Neural-network predictions for possibly hypothetical materials (not simulated directly).

ML-r2SCAN+U gives Sn2FeTaO6 (P21/c) a paramagnetic Curie–Weiss temperature of -47 K.

ML-r2SCAN+rVV10 gives Ag7Bi7Sb2Se8S9 (R3m) a cohesion energy of 3.16 eV per atom.

ML-r2SCAN gives Ni4CuGe (C2/m) a luminous transmittance T_lum for a 10 nm thin film of 29.0 %.

ML-r2SCAN predicts that RbZnPO4 (P-1) has a bandgap pressure coefficient αP of 75 meV/GPa.